Note: every value here is a machine-learned estimate of the named method's result; none was calculated or measured. Some random noise has been added.

Estimated HSE06 | Cr at a site normally held by Ge next to an interstitial Al atom in Ge (Fd-3m) | neutral complex binding energy | about 2.24 eV
Estimated HSE06 defect-defect binding energy for a pair of adjacent defects in silicon comprising Fe at an interstitial site and Se at a site normally held by Si (remark: all defects neutral): 0.4 eV.
For interstitial Zn at the interface between amorphous Sc0.9Al0.1O1.5 and Si(001) (remark: an idealized interface; a learned potential made the glass), the segregation energy (final minus initial energy as the dopant leaves the semiconductor interior for the best interface site) at the estimated r2SCAN level of theory is -2.2 eV.
Entry for Mg at a site normally held by Si in the interfacial region of YGe/Si(001) (remark: an idealized interface): estimated r2SCAN dopant segregation energy (best interface site relative to the semiconductor interior, negative if the interface is preferred) = -2.6 eV.
According to estimated HSE06, the binding energy (cost of moving the two defects far apart, all species neutral) for hafnon, HfSiO4 containing substitutional S on the O site and one Bi atom in place of a host Hf atom as nearest neighbours equals 0.0 eV.
Using estimated r2SCAN, we find that the interface segregation energy for the Ta2Ni/Si(001) interface with B at a site normally held by Si (remark: an idealized interface) is -0.72 eV.
If estimated r2SCAN is used for the In(101)/TiSi(210) (FeB structure) junction incorporating F at 1.07 monolayer coverage (remark: not checked against measurements), the resulting interfacial work of separation is about 0.68 J/m2.
Note on the ScIn3/Si(001) interface with Cu at an interstitial site (remark: an idealized interface): minimum segregation energy (interface minus semiconductor interior, at the most favourable site) with estimated r2SCAN is -1.3 eV.
The estimated r2SCAN number for the segregation energy (dopant energy at the best interface site minus that inside the semiconductor) of substitutional Ga on the Si site at the buried interface of TiOs-covered Si(111) (remark: an idealized interface) is about -1.3 eV.
In the estimated r2SCAN description of the amorphous Y0.9Hf0.1O1.55/SiGe3(001) heterointerface hosting a substitutional Bi atom (remark: an idealized interface; a learned potential made the glass), the solute segregation energy (energy with the dopant at its preferred interface site less that with it in the semiconductor) is -0.89 eV.
[estimated r2SCAN] The interface segregation energy for a single Pd interstitial located at the SiGe(110)/TiNi boundary (remark: an idealized interface) is about -2.15 eV.
With the estimated HSE06 functional, the binding energy (separated minus paired, all defects neutral) for a defect pair in litharge-type SnO with an extra Mo atom between lattice sites next to the C_O substitutional defect works out to 2.0 eV.
When a monovacancy with three Ge substituted in its first shell in Si with interstitial Au attached is treated with estimated HSE06, the interstitial trapping energy (energy before capture minus energy after, neutral charge states throughout) is 5.5 eV.
The pairing energy (isolated neutral defects minus neutral pair, positive if bound) obtained with estimated HSE06 for a defect pair in In2O3 (Ia-3) with the Ta_i defect next to C substituting for O is 3.7 eV.
